Estimates, from a fitted model

# ML-estimated total thermal conductivity [W m⁻¹ K⁻¹]
Al₅Dy₃O₁₂ | 9
Ba₃Sb₄Si₂ | 1.5
F₄ORb | 0.9
AlLiS₂ | 10
CPb | 33
Sm2Pb2S7 | 0.76
Li₀.₅₁Ag₀.₄₉InSe₂ | 1.4
CoO₄Sn₃ | 2.5
O₃SbTl₃ | 0.8
LiY₀.₈Lu₀.₂F₄ | 4.5
GeC | 536
Pd3CrS6 | 5.0
cubic NiPtSb (F4̄3m, no. 216) | 23
Pt₂SnZr₂ | 10
PbRu₀.₀₉Ti₀.₉₁O₃ | 2.3
KO₈SmW₂ | 2.6
Cs₁.₈Tl₀.₂TaCl₆ | 0.49
monoclinic Er₂Ge₆O₂₁Y₂Yb₂ (C2/m, no. 12) | 3.7
Ca₀.₉₅Zn₀.₀₅H₂ | 5.2
GeTa₄Te₄ | 1.6
B₃O₇Ta | 5.2
Cl₂LiOP | 1.7
TlAgF2 | 0.56
K₃NbS₄ | 1.3
BaBiO₅Ta | 1.3
BiSBrO3 | 1.1
tetragonal AgBiMg (P4/nmm, no. 129) | 14
BiBr2CuS | 0.73
GdLiO₆Si₂ | 3.2
Na₀.₈₈Tl₀.₀₃K₀.₀₇InTe₂ | 0.62
Lu₂S₉Si₃ | 2.3
Dy0.4Nd1.6Si2O7 | 1.5